Predictions of a model fitted to DFT for known or invented materials:

* Ca3Cu2Zn2As4 [P-3m1, trigonal], hydrogen interstitial, under the most favorable growth conditions for the defect: ML-r2SCAN with HSE06 band edges (remark: further charges may be stable) formation energy with Fermi level in mid gap 0.7 eV
* RbY4CuO8 [Cmmm, orthorhombic], (110) surface: ML-r²SCAN ionization potential 3.8 eV
* NaY2SbO6 [P21/c, monoclinic]: ML-r2SCAN+rVV10 predicted band gap 4.6 eV
* Pd13Ge2 [P-1, triclinic], neutral vacancy on the palladium sublattice, at the Pd-rich extreme: ML-r²SCAN formation energy 0.7 eV
* SiO2-Li2O-B2O3 glass (17.5 mol% Li2O and 7.5 mol% B2O3, balance SiO2): ML-r2SCAN with HSE06's shift (remark: a learned potential made the glass; this method failed a lab check) predicted Tauc gap 7.1 eV
* Sr2TaSbO6 [Cmc21, orthorhombic], (130) surface: ML-r²SCAN ionization potential 4.7 eV
* Ta2O5-MgO-Al2O3 glass (23 mol% MgO and 6.2 mol% Al2O3, balance Ta2O5): ML-r2SCAN with HSE06's shift (remark: a learned potential made the glass; this method failed a lab check) predicted Tauc gap 4.7 eV
* bilayer of CuTe: ML-r2SCAN+rVV10 (remark: this method failed a lab check) work of separation 0.34 J/m²
* Y5HfMn2N8 [P2/m, monoclinic]: ML-r²SCAN bulk modulus 175 GPa
* β-Al0.75In0.5Ga0.75O3/β-Al1.5Ga0.5O3 on β-Ga2O3(010): an ML model of a dielectric-dependent hybrid + SOC (remark: this method failed a lab check) hole barrier from the first layer into the second 0.2 eV
* Ag6Mo5Ru [Cccm, orthorhombic]: ML-r²SCAN shear modulus 50 GPa
* BaAgN [P42/mmc, tetragonal]: ML-r2SCAN+rVV10 plasma frequency 1.4 eV